# Values estimated by a neural network for known or invented materials (not calculations)

Q: What does ML-DFT-HSE06 give for the Cs vacancy (V_{Cs}) in Cs2USe2(P2Se7) [No. 59] (remark: further charges may be stable)?
A: The (0/1−) acceptor level above the valence band is 0.34 eV.

Q: What does ML-r2SCAN+rVV10 give for BaTe2(112) covered by KHgF3(110) (remark: this method failed a lab check)?
A: The ideal work of separation is 1.30 J/m².

Task: estimate the ML-DFT-HSE06 result for H4Al3Ge3O12Cl [P-43n].
Answer: estimated bandgap 5.99 eV

Q: What does ML-HSE06 with spin–orbit coupling give for the In0.375Al0.1875Ga0.4375As/Al0.5625Ga0.4375As0.375Sb0.625 interface on a (001) InP substrate (remark: this method failed a lab check)?
A: The conduction band offset (second layer relative to the first layer) is 0.80 eV.

Task: estimate the ML-DFT-r2SCAN result for HfTi5 [No. 189].
Answer: plasma energy ħω_p 3.25 eV

Q: What does ML-PBEsol+U give for Ca2ZnSbP [F222]?
A: The high-frequency dielectric constant is 11.0.

Q: What does ML-DFT-r2SCAN give for the Cu impurity in Ti at T = 900 K?
A: The free energy change per solute atom on segregation from the bulk to grain boundaries is -0.41 eV.

Task: estimate the ML-DFT-r2SCAN result for a (021)-oriented surface of In8Si7VO24 [No. 2].
Answer: ionization energy 4.41 eV

Q: What does ML-r2SCAN+rVV10 with HSE06 band edges give for C on Sb's site in ZnSnSbAs [Cc] (remark: further charges may be stable)?
A: The (0/1−) acceptor level above the valence band is 0.01 eV.

Q: What does ML-GW (G0W0@r2SCAN) give for ordered Ba1.5Sr1.5B2O6 [No. 14]?
A: The estimated bandgap is 7.03 eV.

Q: What does ML-DFT-r2SCAN give for SrNdON [No. 160] (remark: without LO-TO splitting)?
A: The highest optical phonon frequency at Γ is 462 cm-1.

Q: What does ML-DFT-r2SCAN give for CeC2PN5 [No. 140]?
A: The formation enthalpy is -0.54 eV/atom.

Q: What does ML-r2SCAN, quasi-harmonic to first order give for Li3Zn2Sn4 [No. 194]?
A: The r²SCAN orientation-averaged coefficient of linear thermal expansion at 300 K is 18.5 ×10⁻⁶ K⁻¹.

Q: What does ML-r2SCAN+rVV10 give for KLi2BiBr6 [R3]?
A: The estimated bandgap is 3.90 eV.

Task: estimate the ML-DFT-HSE06 result for Bi6AgHf6S19Br5 [No. 11].
Answer: estimated bandgap 1.96 eV

Q: What does ML-G0W0 with spin-orbit coupling give for C26H30N8O6S2 [No. 2]?
A: The estimated bandgap is 4.37 eV.

Task: estimate the ML-DFT-PBEsol result for Sc8W2Mo3Fe10Mg [C2/m].
Answer: estimated bandgap 0.00 eV

Q: What does ML-r2SCAN+rVV10 give for a (001)-oriented surface of ordered Ba0.75Sr0.25Cr2S4 [No. 59] (from the bulk band edges)?
A: The ionization energy is 4.54 eV.

Q: What does ML-DFT-r2SCAN give for CsLiSeO4 [No. 159]?
A: The electron band mass is 0.61 m_0.

Q: What does ML-r2SCAN+U give for Cu3Ni2Ag6F19 [C2/c]?
A: The estimated bandgap is 0.00 eV.

Task: estimate the ML-DFT-r2SCAN result for non-crystalline 67.6Ga2O3-22.9Al2O3-9.5SrO (mol%) (remark: a learned potential made the glass).
Answer: ΔE_form -2.50 eV/atom

Task: estimate the ML-HSE06 with spin–orbit coupling result for the Ga0.9375In0.0625N/Ga0.4375Al0.5625N interface on a (0001) AlN substrate (remark: this method failed a lab check).
Answer: valence band offset (first layer relative to the second layer) 0.64 eV

Q: What does ML-r2SCAN+D3 give for non-crystalline Si30Sb16Ga19S35 (remark: a learned potential made the glass)?
A: The ΔE_form is -0.30 eV/atom.

Q: What does an ML model of a learned potential give for amorphous Al71Si25La4 oxide?
A: The density (d) is 2.93 g cm⁻³.